ML-r2SCAN predicts that the (211) surface of RaNbO3 (Pm-3m) has a surface energy of 1.4 J m⁻².

ML-r2SCAN predicts that TaPtNiZn intermetallic (F$\bar{4}$3m, no. 216) has an estimated VBM–CBM gap of 0.0 eV.

an ML model of a dielectric-dependent hybrid + spin-orbit coupling predicts that the Y$_{x}$Bi$_{1-x}$ScO$_{3}$ (x = 0.5)/Sr$_{0.5}$Pb$_{0.5}$Sn$_{0.5}$Ge$_{0.5}$O$_{3}$ heterojunction (substrate: NdGaO$_{3}$(001)) (remark: this method failed a lab check) has an E$_{v}$(Y$_{0.5}$Bi$_{0.5}$ScO$_{3}$) - E$_{v}$(Sr$_{0.5}$Pb$_{0.5}$Sn$_{0.5}$Ge$_{0.5}$O$_{3}$) of 0.6 eV.

ML-HSE06 predicts that the calcium lanthanum zirconium oxide CaLa$_{2}$ZrO$_{6}$ (P$\bar{1}$, no. 2) has a clamped-ion dielectric permittivity ε(∞) of 3.9.

ML-r2SCAN with hybrid band edges predicts that the a-Tm$_{0.6}$Ga$_{0.4}$O$_{1.5}$/4H-SiC interface (remark: a learned potential made the glass; this method failed a lab check; 4f levels left out) has a conduction-band offset ΔE$_{c}$ (Tm$_{0.6}$Ga$_{0.4}$O$_{1.5}$ minus 4H-SiC) of -0.2 eV.

ML-r2SCAN+rVV10 with HSE06 band edges predicts that Pnnm FeP2(001) on Pm-3m SrHfO3(100) has an E$_{v}$(FeP$_{2}$) - E$_{v}$(SrHfO$_{3}$) of 2.2 eV.

an ML model of a learned potential predicts that amorphous La$_{0.36}$Al$_{0.35}$Ta$_{0.29}$O$_{x}$ has a density (d) of 6.0 g/cm³.

ML-r2SCAN predicts that MgSiNP (I212121) has an optical dielectric constant calculated with r2SCAN of 6.1.

ML-HSE06 + spin-orbit coupling predicts that the Si$_{1-x}$Ge$_{x}$ (x = 0.6875)/Si$_{1-x}$Ge$_{x}$ (x = 0.59375) heterojunction (substrate: GaAs(110)) (remark: this method failed a lab check) has an E$_{c}$(Si$_{0.40625}$Ge$_{0.59375}$) - E$_{c}$(Si$_{0.3125}$Ge$_{0.6875}$) of 0.0 eV.

ML-r2SCAN+rVV10 with HSE06 band edges gives Nb$_{2}$GaC(0001) [P6$_{3}$/mmc]/AlN(11$\bar{2}$0) [P6$_{3}$mc] (remark: this method failed a lab check) an n-SBH of 2.3 eV.

ML-r2SCAN predicts that the cobalt aluminum silicide CoAl$_{2}$Si (P2$_{1}$2$_{1}$2$_{1}$, no. 19) has a K$_{0}$ of 147 GPa.

ML-r2SCAN+rVV10 gives the (100) surface plane of niobium fluoride Nb$_{3}$F$_{8}$ (P2$_{1}$/c, no. 14) (from the bulk band edges) an ionization potential (IP) of 5.2 eV.

ML-r2SCAN+rVV10 with HSE06 band edges predicts that the Bi$_{2}$Se$_{3}$(0001) [R$\bar{3}$m]/Si(111) [Fd$\bar{3}$m] heterojunction, lattice match 2 has an E$_{v}$(Bi$_{2}$Se$_{3}$) - E$_{v}$(Si) of -0.1 eV.

ML-r2SCAN predicts that AlZrSbO$_{6}$ (P4$_{2}$nm, no. 102) (remark: without LO-TO splitting) has a maximum zone-center phonon frequency (no LO-TO splitting) of 805 cm-1.

ML-r2SCAN with HSE06's shift gives amorphous Sc-B-O-N (cation ratio Sc:B = 54:46, N/(N+O) = 0.16) (remark: a learned potential made the glass; this method failed a lab check) an estimated Tauc-plot optical bandgap of 4.7 eV.

ML-r2SCAN, quasi-harmonic to first order predicts that the bismuth scandium oxide BiScO$_{3}$ (Pnma, no. 62) has a mean linear thermal expansion coefficient at room temperature from r2SCAN of 8 ppm/K.

ML-r2SCAN gives TiPdAg intermetallic (P4/nmm, no. 129) a K$_{0}$ of 142 GPa.

ML-PBEsol gives TcPtZn (P4/nmm) an estimated VBM–CBM gap of 0.0 eV.

ML-r2SCAN with hybrid band edges predicts that the a-PrGaO$_{3}$/4H-SiC interface (remark: a learned potential made the glass; this method failed a lab check; 4f levels left out) has a conduction-band offset ΔE$_{c}$ (PrGaO$_{3}$ minus 4H-SiC) of -0.2 eV.

ML-r2SCAN gives Nb2O5 (C2/c) a clamped-ion dielectric permittivity ε(∞) of 5.6.

ML-r2SCAN gives amorphous Si-Ta-O-N (cation ratio Si:Ta = 95:5, N/(N+O) = 0.4) (remark: a learned potential made the glass) an energy of formation of -2.0 eV/atom.

ML-r2SCAN+U, with HSE06's ε∞ gives Zn2O(BO3) (C2) a static k value of 6.1.

ML-r2SCAN predicts that an amorphous SiO$_{2}$/HfO$_{2}$ gate stack with 75% Gd–25% Sr oxide dipole layer (remark: a learned potential made the glass; this method failed a lab check; the HfO2 is largely crystalline) has a V$_{t}$ shift of -0.67 V.

ML-r2SCAN gives an OsB$_{2}$/GaSb(110) Schottky contact a specific interfacial energy of 1.4 J m⁻².